# Approximate values from a learned model for known or invented materials (not simulated directly)

- Na3GaTe3 (P63/m), (10-11) surface: ML-r2SCAN surface energy 0.22 J/m²
- Hf₂N₄Sn (Cmcm, #63): ML-G0W0 with spin-orbit coupling predicted band gap 1.29 eV
- LaO₃Yb perovskite, at 300 K: ML-r2SCAN isotopically pure lattice thermal conductivity 2.99 W/(m K)
- BaCdGeS4 (Fdd2): ML-r2SCAN+rVV10 bulk modulus 36.5 GPa
- Cr(110)/Xe(111) contact: ML-r2SCAN+rVV10 with HSE06 band edges (remark: this method failed a lab check) electron barrier 2.77 eV
- Zr solute in Ni at 700 K: ML-r2SCAN free energy of segregation to grain boundaries -1.13 eV
- Tb5Cu2Bi3N3 (Pmmn): ML-r2SCAN (remark: without LO-TO splitting) top optical phonon 603 cm⁻¹
- amorphous As70Sc25Y5 oxynitride with 6% N: ML-r2SCAN (remark: a learned potential made the glass) formation energy -2.28 eV/atom
- LiMnO₅P (P1̄, #2): ML-HSE06 electronic permittivity 4.55
- La2Sb on CdS(10-10): ML-r2SCAN with HSE06 band edges (remark: this method failed a lab check) electron barrier -0.27 eV
- BBa₅F₁₇Ge₃O₄ (P1̄, #2): ML-r2SCAN bulk modulus 55 GPa
- NiAs(101̄0)/Ca₂Ge(001): ML-r2SCAN+rVV10 (remark: this method failed a lab check) work of separation 1.62 J/m²
- As₁₇H₉S₁₉ (P1, #1): ML-r2SCAN electronic permittivity by r2SCAN 4.98
- AlBr₂Cl₂Cu (C2, #5): ML-r2SCAN+rVV10 predicted band gap 2.93 eV
- SrPd2In5 (Immm): ML-r2SCAN plasma frequency 4.89 eV
- hafnium (P6₃/mmc, #194), dilute Cr impurity: ML-r2SCAN heat of solution from its element 0.82 eV
- Bi₂O₆Se (Cmce, #64), (100) surface, from the bulk band edges: ML-r2SCAN ionization potential 7.16 eV
- BeCd₂S₃ (Cc, #9): ML-r2SCAN+rVV10 mean lattice thermal conductivity with one isotope of each element at 300 K by the Boltzmann equation in r2SCAN 5.8 W/(m K)
- Ba3Y2O6 (I4/mmm), N on O's site: ML-HSE06 (remark: further charges may be stable) transition level above valence band (+1/0) 1.43 eV
- CdVTe₄ (2L): ML-r2SCAN+rVV10 (remark: this method failed a lab check) work of separation 0.389 J/m²
- TiN(001) on MgWO4(010) (wolframite structure): ML-r2SCAN+rVV10 with HSE06 band edges electron barrier 0.25 eV
- Mo₃Al₂C(100)/Ti(101̄0), fit 3: ML-r2SCAN+rVV10 (remark: this method failed a lab check) work of separation 5.15 J/m²
- AsFeSn (Fmmm, #69), (120) surface: ML-r2SCAN+rVV10 work function 4.48 eV
- PtS2 (P-3m1), N on S's site: ML-r2SCAN+rVV10 with HSE06 band edges (remark: further charges may be stable) transition level above valence band (+1/0) 0.01 eV